ML estimates for materials that may not exist.

ML-r2SCAN run on Y2Ni10As3P16 (space group No. 5) finished: resistivity–mean free path product (ρλ) = 40.6 ×10⁻¹⁶ Ω m²
ML-r2SCAN run on Hf4ZrTi3Sn4 (space group I4/mmm) finished: resistivity–mean free path product (ρλ) = 23.7 ×10⁻¹⁶ Ω m²
ML-r2SCAN run on Y12Co6Ag (space group No. 204) finished: resistivity–mean free path product (ρλ) = 41.4 ×10⁻¹⁶ Ω m²
ML-r2SCAN run on Sr2Ba6AuAg (space group No. 225) finished: resistivity–mean free path product (ρλ) = 38.4 ×10⁻¹⁶ Ω m²
ML-r2SCAN run on Ta4Nb6InGaSn4 (space group Pmmm) finished: resistivity–mean free path product (ρλ) = 14.6 ×10⁻¹⁶ Ω m²
ML-r2SCAN run on AlZrTiIr (space group No. 44) finished: resistivity–mean free path product (ρλ) = 23.2 ×10⁻¹⁶ Ω m²
ML-r2SCAN run on ordered Sc3AgTe0.5Se1.5 (space group No. 12) finished: resistivity–mean free path product (ρλ) = 25.4 ×10⁻¹⁶ Ω m²
ML-r2SCAN run on Mg2Co7Sn10Ge2Pt (space group No. 72) finished: resistivity–mean free path product (ρλ) = 27.2 ×10⁻¹⁶ Ω m²
ML-r2SCAN run on MgCu2NiPd4 (space group R-3m) finished: resistivity–mean free path product (ρλ) = 15.6 ×10⁻¹⁶ Ω m²
ML-r2SCAN run on CaZrIn4Ag6 (space group No. 36) finished: resistivity–mean free path product (ρλ) = 22.6 ×10⁻¹⁶ Ω m²
ML-r2SCAN run on La13Zn10Fe6Pd2 (space group No. 129) finished: resistivity–mean free path product (ρλ) = 31.9 ×10⁻¹⁶ Ω m²
ML-r2SCAN run on MoPd6Ag (space group No. 123) finished: resistivity–mean free path product (ρλ) = 19.5 ×10⁻¹⁶ Ω m²
ML-r2SCAN run on Ba8Mo (space group No. 38) finished: resistivity–mean free path product (ρλ) = 71 ×10⁻¹⁶ Ω m²
ML-r2SCAN run on La2Pd3InSi4 (space group P-4m2) finished: resistivity–mean free path product (ρλ) = 18.0 ×10⁻¹⁶ Ω m²
ML-r2SCAN run on Pd4AuIn3 (space group No. 123) finished: resistivity–mean free path product (ρλ) = 10.7 ×10⁻¹⁶ Ω m²
ML-r2SCAN run on La7YCo3 (space group No. 156) finished: resistivity–mean free path product (ρλ) = 22.5 ×10⁻¹⁶ Ω m²
ML-r2SCAN run on ScAu2Zn10 (space group No. 69) finished: resistivity–mean free path product (ρλ) = 12.9 ×10⁻¹⁶ Ω m²
ML-r2SCAN run on Mg2Cd3In6 (space group C2/m) finished: resistivity–mean free path product (ρλ) = 12.4 ×10⁻¹⁶ Ω m²
ML-r2SCAN run on La2IrPt4Ga3 (space group No. 115) finished: resistivity–mean free path product (ρλ) = 17.6 ×10⁻¹⁶ Ω m²
ML-r2SCAN run on Mg6Sc4Cu2Ir3Pt5 (space group No. 225) finished: resistivity–mean free path product (ρλ) = 18.1 ×10⁻¹⁶ Ω m²
ML-r2SCAN run on Ba7Nb13 (space group No. 164) finished: resistivity–mean free path product (ρλ) = 28.1 ×10⁻¹⁶ Ω m²
ML-r2SCAN run on Mg3Pt2PdIn3 (space group No. 189) finished: resistivity–mean free path product (ρλ) = 14.8 ×10⁻¹⁶ Ω m²
ML-r2SCAN run on PdSn5 (space group No. 12) finished: resistivity–mean free path product (ρλ) = 13.8 ×10⁻¹⁶ Ω m²
ML-r2SCAN+rVV10 run on CrIrSe4 (space group No. 14) finished: resistivity–mean free path product (ρλ) = 36.8 ×10⁻¹⁶ Ω m²
ML-r2SCAN run on HfTiMnAu (space group No. 99) finished: resistivity–mean free path product (ρλ) = 12.5 ×10⁻¹⁶ Ω m²
ML-r2SCAN+rVV10 run on Cu3CdS4 (space group No. 121) finished: resistivity–mean free path product (ρλ) = 14.2 ×10⁻¹⁶ Ω m²
ML-r2SCAN run on Sr4Nb3V4Pd (space group No. 5) finished: resistivity–mean free path product (ρλ) = 35.4 ×10⁻¹⁶ Ω m²
ML-r2SCAN+rVV10 run on MnPt2Bi6 (space group No. 12) finished: resistivity–mean free path product (ρλ) = 28.4 ×10⁻¹⁶ Ω m²
ML-r2SCAN run on FeAu2Be3 (space group No. 123) finished: resistivity–mean free path product (ρλ) = 11.8 ×10⁻¹⁶ Ω m²
ML-r2SCAN run on Pd8Al2Sb (space group No. 12) finished: resistivity–mean free path product (ρλ) = 13.1 ×10⁻¹⁶ Ω m²
ML-r2SCAN run on Mo2Zn6Pt (space group C2/m) finished: resistivity–mean free path product (ρλ) = 20.9 ×10⁻¹⁶ Ω m²
ML-r2SCAN run on Ag2Cd8Zn (space group No. 12) finished: resistivity–mean free path product (ρλ) = 11.7 ×10⁻¹⁶ Ω m²